{"compound": "Bi2SeSO8F2", "space_group": "P-1", "method": "ML-r2SCAN and HSE06", "ε_∞": 3.3}
{"compound": "ZnScInO4", "space_group": "No. 10", "method": "ML-r2SCAN", "ε_∞": 4.1}
{"compound": "K2NiO2", "space_group": "No. 139", "method": "ML-HSE06", "ε_∞": 2.7}
{"compound": "Be5Te4Se", "space_group": "No. 119", "method": "ML-HSE06", "ε_∞": 6.5}